ML-r2SCAN predicts that InCdTe$_2$(01$\bar{1}$2) surface (space group R$\bar{3}$m) has a vacuum work function of 4.6 eV. ML-r2SCAN with HSE06 band edges gives a film of CoGa on ZnO(0001) (remark: this method failed a lab check) an n-type barrier height of -0.1 eV. ML-r2SCAN+rVV10 with HSE06 band edges predicts that the TiS$_3$(10$\bar{1}$)/tetragonal SrF$_2$(110) heterointerface has a hole barrier from the film into the substrate of 4.5 eV. ML-r2SCAN with HSE06 band edges predicts that a film of WRh$_3$ on Ge(110) (remark: this method failed a lab check) has an n-type barrier height of 0.6 eV.